Surrogate-model predictions

compound & case & theory & binding energy of the complex (positive = bound) for Ge_{Al}• + Si_{O}′ ⇌ (Ge_{Al}-Si_{O})× [eV] \\
\hline
α-Al₂O₃ & Ge-for-Al substitution complexed with a Si-for-O substitution & surrogate HSE06 & 2.08 \\